Rough figures, taken from calculations and perturbed at random.

Approximate hybrid DFT (HSE06) predicts the E_m in the (0 0 1) plane for diffusion of interstitial Pt in ZnO (zinc oxide) (singly positive, unpaired electrons: 1) to be about 0.78 eV.
This section concerns diffusion of the Co_Ta-Va_Ta complex in TaC (tantalum carbide) (Fm3̄m, #225, rock-salt) (remark: The search reached its limit of time before it had tried every likely hop, so a lower path is likelier than usual; The lowest form has the vacancy as far from the guest as the definition allows, so they may repel, and be kept together only by the definition), whose migration barrier for 3D diffusion in approximate DFT (r2SCAN) is about 4.39 eV.
For diffusion of the Y_Ga-Va_Ga complex in GaN (gallium nitride) (triply negative), the E_m in the (0 0 1) plane at the approximate DFT (r2SCAN) level of theory is about 2.49 eV.
The approximate DFT (r2SCAN) prediction for the migration energy barrier along the [1 0 0] direction of Zn migration by the interstitial mechanism in HfZrO4 (Pc, ordered ferroelectric, charge 0) is 1.8 eV.
We consider diffusion of interstitial Pd in SiC (P6₃mc, #186, 4H, net charge 0), for which the approximate DFT (r2SCAN) E_m in the (0 0 1) plane is about 0.22 eV.
The approximate DFT (r2SCAN) migration barrier for 3D diffusion for diffusion of the Si_Zn-Va_Zn complex in ZnTe (zinc telluride) (net charge 0) is 2.08 eV.
In the case of diffusion of interstitial C in GaP (gallium phosphide) (net charge 0), the migration barrier for 3D diffusion from approximate hybrid DFT (HSE06) is about 1.35 eV.
With the approximate hybrid DFT (HSE06) functional, the E_m in the (0 0 1) plane for S migration by the interstitial mechanism in AlN (P63mc, wurtzite, charge -2) (remark: r2SCAN's barrier changed by +0.35 eV from the smaller supercell to the larger, so it may not be converged in the cell's size) works out to about 0.83 eV.
Approximate hybrid DFT (HSE06) puts the migration barrier for 3D diffusion for diffusion of interstitial Li in SiGe (F4̄3m, #216, ordered zinc-blende, singly positive) at 0.62 eV.
Applied to diffusion of the Ge_Rh-Va_Rh complex in Rh, approximate DFT (r2SCAN) gives the migration barrier for 3D diffusion as about 1.9 eV.
Note on Mg migration by the interstitial mechanism in BeO (P63mc, wurtzite, charge +2) (remark: In r2SCAN a form with the displaced host atom further from the guest, or the host further rearranged, lies up to 0.2 eV below the lowest compact form): E_m in the (0 0 1) plane with approximate hybrid DFT (HSE06) is 0.7 eV.
At the approximate hybrid DFT (HSE06) level, the migration barrier for 3D diffusion for diffusion of interstitial Co in SiGe (F4̄3m, #216, ordered zinc-blende, net charge 0, unpaired electrons: 1) (remark: The lowest form's or the saddle's largest moves, in the smaller cell and then in HSE06, add up to over 0.8 Å, so HSE06's value is less sure; In HSE06 the form with 3 unpaired electrons is 0.11 eV lower, and its own barrier is 0.89 eV) is about 0.22 eV.
Within approximate hybrid DFT (HSE06), the migration barrier for 3D diffusion for diffusion of interstitial Li in MgO (magnesium oxide) (singly positive) comes to 1.3 eV.
